Machine-learning estimates (not first-principles results):

We ran ML-DFT (r2SCAN) on TiSr₃N₃H in Cmcm, #63 and found that its mean electron effective mass is 0.99 m_e. We ran ML-DFT (r2SCAN) on In₃FeCu₄Te₈ in P-4, #81 and found that its mean electron effective mass is 2.70 m_e. When GaFeY₃S₇ in P6₃, #173 is calculated with ML-DFT (r2SCAN), the mean electron effective mass is 5.0 m_e. We ran ML-DFT (r2SCAN) on SnNiB₂TeO₉ in P-31c, #163 and found that its mean electron effective mass is 0.50 m_e. We ran ML-DFT (r2SCAN) on TcCs₃H₈ in P2₁/c, #14 and found that its mean electron effective mass is 1.90 m_e. We ran ML-DFT (r2SCAN) on Tl₃RbO₅ in Cc, #9 and found that its mean electron effective mass is 0.231 m_e. When C₃₀H₃₆B₂O₄ in P-1, #2 is calculated with ML-r2SCAN+rVV10, the mean electron effective mass is 5.9 m_e. We ran ML-DFT (r2SCAN) on Sn₂La₃O₄N₃ in Imm2, #44 and found that its mean electron effective mass is 0.40 m_e. We ran ML-r2SCAN+rVV10 on Rb₆BrCl₅ in C2/m, #12 and found that its mean electron effective mass is 0.42 m_e. When nickel pyrophosphate in P-3m1, #164 is calculated with ML-DFT (r2SCAN), the mean electron effective mass is 19.1 m_e. We ran ML-DFT (r2SCAN) on SnFr₂O₃ in Cmcm, #63 and found that its mean electron effective mass is 0.33 m_e. We ran ML-DFT (r2SCAN) on Zn₃Ce₃LiK₉P₆O₂₉ in R-3m, #166 and found that its mean electron effective mass is 41 m_e. We ran ML-r2SCAN+U on NbTe4As3O16 in P-1 and found that its mean electron effective mass is 2.38 m_e. We ran ML-r2SCAN+U on BaBe2MnO5 in I4/mcm and found that its mean electron effective mass is 4.1 m_e. When Ca2MnH6 in Fm-3m is calculated with ML-DFT (r2SCAN), the mean electron effective mass is 2.9 m_e. We ran ML-DFT (r2SCAN) on CuCd₂P₂O₈ in P-1, #2 and found that its mean electron effective mass is 22.6 m_e.